Learned estimates of DFT results for real and hypothetical materials

Compound	Space group	Method	Result
Ba8FeCu8Ni7Ge16	I-4m2	ML-hybrid DFT (HSE06)	estimated band-gap energy 0.00 eV
monolayer Sb2Te3 supported on Mo (110)	-	ML-r2SCAN+rVV10	work of adhesion W_adh for rigid separation 2.92 J/m^2